SrMnTi$_2$O$_6$ (space group No. 1)
functional: ML-r2SCAN+U and HSE06
summed IR intensity ΣI_IR: 12711 km/mol

Ba$_4$Ni(CN$_2$)$_4$F$_2$ (space group No. 14)
functional: ML-r²SCAN
summed IR intensity ΣI_IR: 13781 km/mol

Fe$_2$F$_5$ (space group No. 2)
functional: ML-r2SCAN+U and HSE06
summed IR intensity ΣI_IR: 2354 km/mol

Ba2Co3BiO8 (space group P4/mbm)
functional: ML-r2SCAN+U and HSE06
summed IR intensity ΣI_IR: 12535 km/mol

Li$_2$RaP$_4$O$_{12}$ (space group No. 125)
functional: ML-r²SCAN
summed IR intensity ΣI_IR: 13293 km/mol

Sr$_2$YInS$_5$ (space group No. 36)
functional: ML-r²SCAN
summed IR intensity ΣI_IR: 3604 km/mol

CaVSi$_2$O$_7$ (space group No. 5)
functional: ML-r2SCAN+U and HSE06
summed IR intensity ΣI_IR: 13462 km/mol

CsHoMgSe$_3$ (space group No. 63)
functional: ML-r2SCAN+rVV10 and r2SCAN
summed IR intensity ΣI_IR: 1145 km/mol